ML-r²SCAN gives a-Y-Si-Ti-O (cation ratio Y:Si:Ti = 65:19:16) (remark: a learned potential made the glass) an estimated E_g including tail states of 3.58 eV. ML-HSE predicts that a-Mg-Si-Ta-O (cation ratio Mg:Si:Ta = 65:23:12) (remark: a learned potential made the glass) has an estimated E_g including tail states of 5.18 eV. ML-HSE gives amorphous germanium-tellurium-sulfur (17 at.% Ge, 26 at.% Te and 57 at.% S) (remark: a learned potential made the glass) an estimated electronic gap not counting tail states of 2.11 eV. ML-HSE predicts that a-Ti18.2Ta11.5Y5.2O48.8N16.3 (remark: a learned potential made the glass) has an estimated E_g including tail states of 3.21 eV. ML-HSE gives a-Y-Si-Ta-O (cation ratio Y:Si:Ta = 50:47:3) (remark: a learned potential made the glass) an estimated E_g including tail states of 5.60 eV. ML-r²SCAN predicts that amorphous Sb96Mg4 oxynitride with 24% N (remark: a learned potential made the glass) has an estimated E_g including tail states of 2.05 eV. ML-r²SCAN predicts that amorphous Al58Si23Sr19 oxide (remark: a learned potential made the glass) has an estimated E_g including tail states of 4.22 eV. ML-HSE gives amorphous As31Ge26Si7S31Te5 (remark: a learned potential made the glass) an estimated electronic gap not counting tail states of 1.88 eV. ML-r²SCAN predicts that a-La-Si-O (cation ratio La:Si = 55:45) (remark: a learned potential made the glass) has an estimated E_g including tail states of 4.49 eV. ML-HSE gives a-La-Al-Si-Y-O (cation ratio La:Al:Si:Y = 61:17:14:8) (remark: a learned potential made the glass) an estimated E_g including tail states of 5.19 eV. ML-r²SCAN predicts that a-Ti-Ga-Sc-O (cation ratio Ti:Ga:Sc = 41:34:25) (remark: a learned potential made the glass) has an estimated E_g including tail states of 3.18 eV. ML-HSE predicts that amorphous Sb50Y33Al17 oxynitride with 12% N (remark: a learned potential made the glass) has an estimated E_g including tail states of 3.45 eV. ML-HSE gives amorphous gallium-arsenic-antimony-selenium (23 at.% Ga, 11 at.% As, 19 at.% Sb and 47 at.% Se) (remark: a learned potential made the glass) an estimated electronic gap not counting tail states of 1.95 eV. ML-HSE predicts that amorphous germanium-silicon-selenium-sulfur (10 at.% Ge, 4 at.% Si, 28 at.% Se and 58 at.% S) (remark: a learned potential made the glass) has an estimated electronic gap not counting tail states of 2.85 eV. ML-HSE predicts that amorphous gallium-germanium-arsenic-sulfur (16 at.% Ga, 51 at.% Ge, 3 at.% As and 30 at.% S) (remark: a learned potential made the glass) has an estimated electronic gap not counting tail states of 1.79 eV. ML-HSE predicts that amorphous As39Te61 (remark: a learned potential made the glass) has an estimated electronic gap not counting tail states of 1.29 eV. ML-HSE predicts that amorphous Sc41Al32Si27 oxide (remark: a learned potential made the glass) has an estimated E_g including tail states of 5.46 eV. ML-HSE gives amorphous Al64Ge30Ta6 oxide (remark: a learned potential made the glass) an estimated E_g including tail states of 4.97 eV. ML-r2SCAN+D3 gives amorphous silicon-antimony-tellurium-selenium (3 at.% Si, 8 at.% Sb, 64 at.% Te and 25 at.% Se) (remark: a learned potential made the glass) an estimated electronic gap not counting tail states of 0.96 eV. ML-r2SCAN+D3 gives amorphous gallium-arsenic-sulfur (4 at.% Ga, 27 at.% As and 69 at.% S) (remark: a learned potential made the glass) an estimated electronic gap not counting tail states of 1.98 eV. ML-r2SCAN+D3 predicts that amorphous germanium-silicon-arsenic-selenium (50 at.% Ge, 11 at.% Si, 17 at.% As and 22 at.% Se) (remark: a learned potential made the glass) has an estimated electronic gap not counting tail states of 1.31 eV. ML-HSE gives amorphous Si25Sb13S62 (remark: a learned potential made the glass) an estimated electronic gap not counting tail states of 3.04 eV. ML-HSE predicts that a-Si29.3Y6.3Al1.5O48.5N14.5 (remark: a learned potential made the glass) has an estimated E_g including tail states of 4.75 eV. ML-r²SCAN predicts that amorphous Sb65Y35 oxynitride with 13% N (remark: a learned potential made the glass) has an estimated E_g including tail states of 2.55 eV.